Estimates, from a fitted model

Columns: ML-estimated forbidden gap [eV]; ML-estimated volume per atom [Å³]; ML-estimated formation enthalpy [eV/atom]; ML-estimated melting point [K]
Zn0.2Cd0.8Sc2Se4 | 1.55 24.7 -1.56 1587
Ga2BeSe2Te2 | 2.09 25.3 -0.62 1256
SnNiAg2Se4 | 0.85 24.2 -0.28 902
Cu2PtSiSe4 | 1.27 20.8 -0.38 1088
Hg3Bi2Se2Br8 | 2.59 31.1 -0.61 640
ZrBr4 | 3.69 33.3 -1.58 593
TiCa2S3F2 | 1.47 17.88 -2.70 1410
Cu2Se0.8Te0.2 | 1.05 16.85 -0.18 1292
C2 Cs2Hg3Ge2S8 | 2.80 28.0 -0.67 913
ReTl2I6 | 1.40 37.1 -0.38 728
Ag1.8Cu1.2PS4 | 2.44 19.69 -0.33 996
Cd0.2Ga0.8Sb0.68Te0.32 | 0.88 29.2 -0.30 978
Ca2Os1.31Ta0.69O7 | 0.93 12.24 -2.47 1862
In0.48Ga0.52As | 0.78 25.0 -0.34 1221
ordered Te0.5S0.5Mn | 2.15 23.3 -0.74 1377
RbAgBi2O4 | 2.47 19.22 -1.16 1045